Surrogate-model predictions:

With ML-r2SCAN+U+rVV10, we obtain for K2LiCoCl6 (P-3m1) a hole effective mass mp* of 3 m0.
With ML-r2SCAN+rVV10, without spin-orbit coupling, averaged at 300 K, over all directions, we obtain for Be3Zn2Hg3S8 (Fmm2) an average effective mass of holes of 0.9 m0.
With ML-DFT (r2SCAN), we obtain for c-BN(110) contacted by Be an interface energy of 3.2 J/m^2.
Calculations on Y7NiMn8Te8O48 (P1) with ML-r2SCAN+U yield an estimated band-gap energy of 1.2 eV.
Calculations on BaPdS2(110) [Cmcm]/Ba2ZnN2(110) [I4/mmm] with ML-r2SCAN+rVV10 (remark: this method failed a lab check) yield a W_sep of 0.7 J/m^2.
Calculations on KAg3TiS4 (P-43m) with ML-r2SCAN+rVV10 yield a hole effective mass mp* of 0.8 m0.
Calculations on PtThTe (111) (P4/nmm) with ML-DFT (r2SCAN) yield a vacuum work function of 3.5 eV.
With ML-DFT (r2SCAN), we obtain for a RhW electrode on ZrO2 (remark: a learned potential made the glass; this method failed a lab check) an effective gate work function φm,eff of 4.3 eV.
With ML-DFT (r2SCAN), we obtain for ruthenium in aluminum at 450 K a ΔG_seg at grain boundaries of -0.5 eV.
Calculations on Cs3Pb2MgF9 (10-13) (P-3m1) with ML-DFT (r2SCAN) yield an ionisation energy of 5.9 eV.
Calculations on the (001) surface of Rb2UO4 (I4/mmm) with ML-DFT (r2SCAN) yield an ionisation energy of 3.8 eV.
Calculations on a Li(110) [Im-3m]/SrGa2Te4(010) [Cccm] Schottky contact with ML-r2SCAN+rVV10 with HSE06 band edges (remark: this method failed a lab check) yield a ΦBn of -0.3 eV.
With ML-DFT (r2SCAN), we obtain for paired Cr-on-Pd and Pd-on-Cr antisites in Cr2Pd7 (Fmmm) (charge: 0) a defect formation energy E_form of a closely spaced antisite pair of 0.1 eV.
With ML-DFT (r2SCAN), we obtain for SrCaGa4O8 (Imm2) (at 300 K) a lattice thermal conductivity κl in the absence of isotopic disorder of 1.6 W/(m·K).
Calculations on crystalline SiTa on amorphous ZrO2 with ML-DFT (r2SCAN) (remark: a learned potential made the glass) yield a work of adhesion Wad for rigid separation of 2.2 J/m^2.
With an ML model of a dielectric-dependent hybrid + spin-orbit coupling, we obtain for the β-(Al0.625Ga0.375)2O3–β-(Al0.75Ga0.25)2O3 heterointerface on a (−201) β-Al1.5Ga0.5O3 substrate (remark: this method failed a lab check) a conduction-band edge of β-Al1.5Ga0.5O3 above that of β-Al1.25Ga0.75O3 of 0.2 eV.
Calculations on LaCo16Cu3BC12 (P4/m) with ML-DFT (r2SCAN) yield an estimated band-gap energy of 0.0 eV.
Calculations on CaGa2GeAs4 (I-4) with ML-DFT (r2SCAN) yield an estimated band-gap energy of 0.4 eV.
With ML-DFT (r2SCAN), we obtain for Cu5Ge5Pb2Se4 (P-1) an estimated band-gap energy of 0.0 eV.
With ML-DFT (r2SCAN), we obtain for Sr2Ga10Cu13Ni3 (I4/mmm) a ρ(300 K) of 17 μΩ-cm.
With an ML model of a dielectric-dependent hybrid + spin-orbit coupling, we obtain for KTaO3/NaTa0.25Sb0.75O3 on SrTiO3(001) (remark: this method failed a lab check) a conduction-band edge of NaTa0.25Sb0.75O3 above that of KTaO3 of 0.1 eV.
Calculations on amorphous yttrium silicon strontium oxynitride (Si/(Y+Si+Sr) = 0.35, Sr/(Y+Si+Sr) = 0.23, N/(N+O) = 0.05) with an ML model of a learned potential yield a mass per unit volume of 4.2 g/cm³.
With ML-DFT (r2SCAN), we obtain for Ra2Al2Ti2O9 (Pbcn) a conduction-band effective mass of 8 m0.
With ML-DFT (r2SCAN), we obtain for KNa3WO5 (C2/m) a compression modulus of 52 GPa.